Estimated by a model fitted to DFT

With ML-predicted r2SCAN+rVV10, we obtain for the interface between Al3Sc (111) and rock salt-type VC (110) (remark: this method has passed no lab check, and failed one on pairs that react) a W_sep of 3.8 J m⁻². With ML-predicted r2SCAN+rVV10, we obtain for a Mo2N (001) (I41/amd)/HoTl (100) (Pm-3m) junction a W_sep of 3.1 J m⁻².